Machine-learning estimates, not calculations

crystal; space group; system; functional; result
4H-SiC; P63mc; complex of a single Zn atom replacing Si and the Bi_Si substitutional defect at nearest-neighbour separation; surrogate HSE06; binding energy for Bi_Si(+1) + Zn_Si(-2) → Bi_Si–Zn_Si(-1) 1.02 eV
monoclinic HfO2; P21/c; extra K atom between lattice sites with the P_Hf substitutional defect as its nearest neighbour; ML-HSE06; Fermi-level-dependent binding energy at the host's own trapped hole's level 0.52 eV